Output of a DFT surrogate.

ML-r²SCAN+rVV10 predicts that a film of CoAl (110) on CaMoO4 (001) (remark: this method failed a lab check) has a W_sep of 0.86 J/m^2.